Learned estimates of DFT results (not first-principles results):

With ML-r2SCAN, we obtain for the neutral point defect v_Sn in Sr2GaSn (Amm2, orthorhombic) (Sn-rich growth conditions) a defect formation energy of 2.53 eV. Calculations on the neutral point defect v_S in AlSiS (Cmcm, orthorhombic) (S-rich growth conditions) with ML-r2SCAN yield a defect formation energy of 3.93 eV. Calculations on the neutral point defect v_S in YSF (P4/nmm, tetragonal) (S-rich growth conditions) with ML-r2SCAN yield a defect formation energy of 3.83 eV. Calculations on the neutral point defect v_Ag in Ag2AlGaTe2Se2 (C2, monoclinic) (Ag-rich growth conditions) with ML-r²SCAN+rVV10 yield a defect formation energy of 0.46 eV. Calculations on the neutral point defect v_B in Al2SiB2 (P63mc, hexagonal) (B-rich growth conditions) with ML-r2SCAN yield a defect formation energy of 2.48 eV. With ML-r²SCAN+U, we obtain for the neutral point defect v_O in Ba2CoGe2O7 (P-421m, tetragonal) (O-rich growth conditions) a defect formation energy of 3.68 eV. With ML-r2SCAN, we obtain for a neutral Zn vacancy in GdZn3O4 (P3) (Zn-rich) a defect formation energy of 0.09 eV. With ML-r2SCAN, we obtain for the neutral point defect v_S in Rb2LaYS4 (P2/m, monoclinic) (S-rich growth conditions) a defect formation energy of 5.15 eV. With ML-r2SCAN, we obtain for the neutral point defect v_N in Sc2Ti6UN9 (R3m, rhombohedral) (N-rich growth conditions) a defect formation energy of 2.97 eV. With ML-r2SCAN, we obtain for the neutral point defect v_Nd in Nd28Pb2O41 (P3, trigonal) (Nd-rich growth conditions) a defect formation energy of 4.84 eV. With ML-r2SCAN, we obtain for the neutral point defect v_Nb in ZrNb4 (C2/m, monoclinic) (Nb-rich growth conditions) a defect formation energy of 2.34 eV. With ML-r2SCAN, we obtain for a neutral Y vacancy in NaY3Ag2Te2S4 (Cmm2) (Y-rich) a defect formation energy of 6.94 eV. With ML-r2SCAN, we obtain for the neutral point defect Va_Ge in V3Fe5CuGe (R3m, rhombohedral) (Ge-rich growth conditions) a defect formation energy of 2.74 eV. With ML-r²SCAN+rVV10, we obtain for the neutral point defect v_O in La2S2O9 (C2, monoclinic) (O-rich growth conditions) a defect formation energy of 2.76 eV. Calculations on a neutral Te vacancy in K4Lu3BiTe8 (R-3m) (Te-rich) with ML-r²SCAN+rVV10 yield a defect formation energy of 3.21 eV. Calculations on a neutral S vacancy in Ca2Sb2S5 (P21/c) (S-rich) with ML-r²SCAN+rVV10 yield a defect formation energy of 1.66 eV. Calculations on the neutral point defect v_Y in NaY7Pd2Si6Sb4 (Cm, monoclinic) (Y-rich growth conditions) with ML-r2SCAN yield a defect formation energy of 4.15 eV. With ML-r²SCAN+rVV10, we obtain for a neutral O vacancy in AlSbO4 (C2/m) (O-rich) a defect formation energy of 3.62 eV. With ML-r2SCAN, we obtain for the neutral point defect v_S in LaIn3S6 (P21/m, monoclinic) (S-rich growth conditions) a defect formation energy of 2.08 eV. With ML-r²SCAN+rVV10, we obtain for the neutral point defect v_Se in ZnGaSbSe (R3m, rhombohedral) (Se-rich growth conditions) a defect formation energy of 3.73 eV. With ML-r2SCAN, we obtain for the neutral point defect v_Se in Zn18TeSe10S7 (P-1, triclinic) (Se-rich growth conditions) a defect formation energy of 3.68 eV. With ML-r²SCAN+U, we obtain for the neutral point defect v_O in NaCaRa4Cr4Si5O20(AsO4) (I-4c2, tetragonal) (O-rich growth conditions) a defect formation energy of 2.94 eV. With ML-r2SCAN, we obtain for the neutral point defect v_Y in Y6Zr7O23 (P212121, orthorhombic) (Y-rich growth conditions) a defect formation energy of 13.44 eV. With ML-r2SCAN, we obtain for the neutral point defect v_Sn in Sc3AuSn (Imma, orthorhombic) (Sn-rich growth conditions) a defect formation energy of 3.07 eV. With ML-r2SCAN, we obtain for the neutral point defect v_N in Y3MoN5 (P21/m, monoclinic) (N-rich growth conditions) a defect formation energy of 2.29 eV. Calculations on the neutral point defect v_Mo in NiMo2S7 (C2/c, monoclinic) (Mo-rich growth conditions) with ML-r2SCAN yield a defect formation energy of 4.70 eV. Calculations on the neutral point defect v_Re in YbRe4Si2 (Pnnm, orthorhombic) (Re-rich growth conditions) with ML-r2SCAN yield a defect formation energy of 2.55 eV. Calculations on the neutral point defect v_Si in ZrFe2Si2 (I4/mmm, tetragonal) (Si-rich growth conditions) with ML-r2SCAN yield a defect formation energy of 3.08 eV. Calculations on the neutral point defect v_N in Ti2MoN4 (Cmcm, orthorhombic) (N-rich growth conditions) with ML-r2SCAN yield a defect formation energy of 1.33 eV. Calculations on the neutral point defect v_Sr in Sr2Sn7O18 (P-1, triclinic) (Sr-rich growth conditions) with ML-r2SCAN yield a defect formation energy of 11.29 eV. Calculations on a neutral O vacancy in HgV2O6 (Pbcn) (O-rich) with ML-r2SCAN yield a defect formation energy of 2.26 eV. Calculations on the neutral point defect v_Al in Zr8Al8AgSn7 (F-43m, cubic) (Al-rich growth conditions) with ML-r2SCAN yield a defect formation energy of 1.22 eV.